Bi4SeSi3 [#6]
functional: ML-r2SCAN+rVV10, quasi-harmonic to first order
mean linear thermal expansion coefficient at 300 K from r2SCAN: 12 ×10⁻⁶ K⁻¹

Ir3Zr [#16]
functional: ML-DFT (r2SCAN)
average linear thermal expansivity at T = 300 K: 7 ×10⁻⁶ K⁻¹

As7C2HfTa2Zr6 [#186]
functional: ML-r2SCAN, quasi-harmonic to first order
mean linear thermal expansion coefficient at 300 K from r2SCAN: 8 ×10⁻⁶ K⁻¹

Ca3Fe9Sn5Zn4 [#99]
functional: ML-DFT (r2SCAN)
average linear thermal expansivity at T = 300 K: 15 ×10⁻⁶ K⁻¹